Approximate values from a learned model for materials that may not exist:

## intermetallic In3Sn6Pt3Rh4 [C2/m, No. 12]
ML-DFT (r2SCAN) results
ε″ (interband, 5 eV): 9.1